1. Mn2Al3 (111) in I4/mmm: ML-RPBE adsorption energy of COOH by RPBE -0.84 eV
2. Ti8FeGa2 in Immm: ML-r2SCAN plasma frequency 1.78 eV
3. YIn4N5 (10-10) in P63mc: ML-r2SCAN ionization potential 4.70 eV
4. SrLaAgTeS2 in Cmcm, (010) surface, from the bulk band edges: ML-r²SCAN+rVV10 ionization potential 3.44 eV
5. (NH4)2Cd(NH3)2(C2O4)Br2 in P-1: ML-r2SCAN electronic permittivity by r2SCAN 2.67
6. AgCa2GaS4 (101) in I-42m, from the bulk band edges: ML-r2SCAN ionization potential 5.06 eV
7. non-crystalline Hf–Al–Sc–Si–O (15.5 at.% Hf, 10.8 at.% Al, 5.8 at.% Sc, 4 at.% Si and 63.9 at.% O): ML-r²SCAN+rVV10 (remark: a learned potential made the glass) density 6.25 g/cm³
8. CsRbGd2S4 in P-6m2: ML-r²SCAN+rVV10 electron effective mass 0.64 m_e
9. BaCd/a-Al2O3, interfacial oxygen 4.5 nm⁻²: ML-r2SCAN (remark: a learned potential made the glass; this method failed a lab check) effective work function 3.40 eV
10. PdAu in P2221, v(Pd)×, Pd-rich: ML-r2SCAN formation energy 0.83 eV
11. a-Y0.7Sc0.3O1.5 in contact with silicon: ML-r²SCAN with hybrid band edges (remark: a learned potential made the glass; this method failed a lab check) electron barrier 1.69 eV
12. MgHfScNi in P4mm: ML-r2SCAN estimated band gap 0.00 eV
13. Ca2Pd6Sb in Fm-3m: ML-r2SCAN plasma frequency 3.84 eV
14. non-crystalline Si–Sr–O–N (29.7 at.% Si, 9.9 at.% Sr, 42.9 at.% O and 17.5 at.% N): an ML model of a learned potential density 3.11 g/cm³
15. amorphous W81Ti8Al11: ML-r2SCAN (remark: a learned potential made the glass) density 15.86 g/cm³
16. ZrO(CO3) (zirconium oxycarbonate) in C2/m: ML-r2SCAN static dielectric constant 10.4
17. P13HfAg7Se7 in C2, (010) surface: ML-RPBE adsorption energy of H by RPBE -0.10 eV
18. Tl2CaSe2 (11-20) in R-3m: ML-r2SCAN ionization potential 4.35 eV
19. Al0.5Ga0.5As0.9375Sb0.0625/Ge0.9375Sn0.0625 on GaAs(001): ML-HSE06+SOC (remark: this method failed a lab check) electron barrier from the first layer into the second -0.34 eV
20. Mn2InGa6Ag7 (111) in Pmm2: ML-r²SCAN+rVV10 work function 4.32 eV
21. Ti2Pd9Cu in P4/mmm: ML-r2SCAN formation energy -0.47 eV/atom
22. BaNb21In4 (110) in C2221: ML-r2SCAN work function 3.61 eV
23. Ge3MoN4 in Pmc21: ML-r²SCAN+rVV10 formation energy -0.23 eV/atom
24. non-crystalline Zr–Al–Ba–O (30.5 at.% Zr, 2.1 at.% Al, 1.7 at.% Ba and 65.8 at.% O): ML-r²SCAN+rVV10 (remark: a learned potential made the glass) Young's modulus 131 GPa